{"compound": "ScInSb2(112) surface", "space_group": "P-4m2, No. 115", "system": "from the bulk band edges", "method": "ML-r2SCAN+rVV10", "ionization potential (IP) [eV]": 4.9}
{"compound": "AgLaBaTe3(110) surface", "space_group": "Cmcm, No. 63", "system": "from the bulk band edges", "method": "ML-r2SCAN+rVV10", "ionization potential (IP) [eV]": 4.9}
{"compound": "Ca9Ge4Se(001) surface", "space_group": "I4/m, No. 87", "system": "from the bulk band edges", "method": "ML-hybrid DFT (HSE06)", "ionization potential (IP) [eV]": 3.4}
{"compound": "Mg2CaSb2(11-22) surface", "space_group": "P-3m1, No. 164", "system": "from the bulk band edges", "method": "ML-hybrid DFT (HSE06)", "ionization potential (IP) [eV]": 4.0}
{"compound": "GaLaSeO6(10-11) surface", "space_group": "P-31c, No. 163", "system": "from the bulk band edges", "method": "ML-hybrid DFT (HSE06)", "ionization potential (IP) [eV]": 8.2}
{"compound": "InNiLiF6(100) surface", "space_group": "P42nm, No. 102", "system": "from the bulk band edges", "method": "ML-DFT (r2SCAN)", "ionization potential (IP) [eV]": 8.9}
{"compound": "HgBaSe2(100) surface", "space_group": "Pca21, No. 29", "system": "from the bulk band edges", "method": "ML-r2SCAN+rVV10", "ionization potential (IP) [eV]": 5.2}
{"compound": "CeNaTe2(01-18) surface", "space_group": "R-3m, No. 166", "system": "from the bulk band edges", "method": "ML-DFT (r2SCAN)", "ionization potential (IP) [eV]": 4.4}
{"compound": "C13H22O3(101) surface", "space_group": "P42/m, No. 84", "system": "from the bulk band edges", "method": "ML-hybrid DFT (HSE06)", "ionization potential (IP) [eV]": 6.6}
{"compound": "Sr3Gd4O9", "space_group": "R32", "system": "(0001) surface, from the bulk band edges", "method": "ML-DFT (r2SCAN)", "ionization potential (IP) [eV]": 2.4}
{"compound": "PdLi2O2F4(010) surface", "space_group": "C2/m, No. 12", "system": "from the bulk band edges", "method": "ML-hybrid DFT (HSE06)", "ionization potential (IP) [eV]": 8.7}
{"compound": "NaYNO4F(110) surface", "space_group": "C2/m, No. 12", "system": "from the bulk band edges", "method": "ML-hybrid DFT (HSE06)", "ionization potential (IP) [eV]": 8.2}